Machine-learning estimates, not calculations

alpha-Al2O3 (space group R-3c), Sn on Al's site next to Y on Al's site | surrogate HSE (remark: shallow levels aren't counted) | transition level above valence band (-2/-3) 8.1 eV
monoclinic ZrO₂ (space group No. 14), In substituting for Zr complexed with Fe substituting for Zr (In_{Zr}–Fe_{Zr}) | ML-HSE (remark: shallow levels aren't counted) | transition level above valence band (+2/+1) 0.24 eV